Machine-learning estimates, not calculations

We ran surrogate r2SCAN+rVV10 on triclinic Te3SeO8 (001) covered by half-Heusler YPtSb (110) and found that its work of separation W_sep is 0.9 J m-2. When cubic SrTiO3 (100) covered by hexagonal Ta2GaC (0001) is calculated with surrogate r2SCAN+rVV10 (remark: this method failed a lab check: work of separation), the work of separation W_sep is 3 J m-2. We ran surrogate r2SCAN+rVV10 on cotunnite-type BaH2 (001) covered by tetragonal Hf2Si (101) (remark: this method failed a lab check: work of separation) and found that its work of separation W_sep is 1.4 J m-2. When Fm-3m La(111) on C2/m Sc2Si2O7(110) is calculated with surrogate r2SCAN+rVV10 (remark: this method failed a lab check: work of separation), the work of separation W_sep is 1.3 J m-2. We ran surrogate r2SCAN+rVV10 on trigonal BaZnO2 (10-10) covered by cubic LaSn3 (111) (remark: this method failed a lab check: work of separation) and found that its work of separation W_sep is 1.3 J m-2. We ran surrogate r2SCAN+rVV10 on Fm-3m Co2FeAl(110) on Pnma TiB(101) and found that its work of separation W_sep is 4 J m-2. We ran surrogate r2SCAN+rVV10 on K (110)/Al-terminated 312 MAX-structured Ti3AlC2 (0001) (remark: this method has passed no lab check, and failed one on pairs that react) and found that its work of separation W_sep is 0.8 J m-2. When Pmmn CuTe(001) on F-43m ZnS(111)A is calculated with surrogate r2SCAN+rVV10 (remark: this method failed a lab check: work of separation), the work of separation W_sep is 0.3 J m-2. When P4/mmm NbIr(101) on P63/mmc Hf(10-11) is calculated with surrogate r2SCAN+rVV10, the work of separation W_sep is 4.4 J m-2. When Pm-3m ScPt3(100) on I41/a BaMoO4(001) is calculated with surrogate r2SCAN+rVV10 (remark: this method failed a lab check: work of separation), the work of separation W_sep is 1.4 J m-2. When P63/mmc MoS2(0001) on R-3 ZnPtF6(01-12) is calculated with surrogate r2SCAN+rVV10, the work of separation W_sep is 0.2 J m-2. We ran surrogate r2SCAN+rVV10 on rock-salt NbN (100) covered by tetragonal Hf2Si (001) and found that its work of separation W_sep is 3.2 J m-2.